Pbam PbZrO3(001) on Fd-3m Si(100); ML-r2SCAN+rVV10 with HSE06 band edges; VBO (PbZrO3 relative to Si) -2.52 eV
KInCu2F8 (I422); ML-r2SCAN; average electron effective mass 16.8 mₑ
P4mm PbTiO3(100) with a Fm-3m GdSb(100) overlayer; ML-r2SCAN+rVV10 with HSE06 band edges (remark: this method failed a lab check; 4f levels left out); n-type Schottky barrier 0.24 eV
AlxGa1−xN (x = 0.375)/In0.125Al0.25Ga0.625N heterostructure on Al0.5Ga0.5N(10−10); ML-HSE06 + SOC (remark: this method failed a lab check); CBO (In0.125Al0.25Ga0.625N relative to Al0.375Ga0.625N) -0.50 eV
KBi3Se5 (P21/c); ML-r2SCAN; electronic dielectric constant 11.6
Ta5Sn (Amm2); ML-r2SCAN; estimated band gap 0.00 eV
Pa-3 MgSe2(100) with a P4/mmm MnPt(101) overlayer; ML-r2SCAN+rVV10 with HSE06 band edges (remark: this method failed a lab check); n-type Schottky barrier 1.88 eV
SiNi2Ag3Bi9P5 (P3); ML-r2SCAN; bulk modulus B_0 50.6 GPa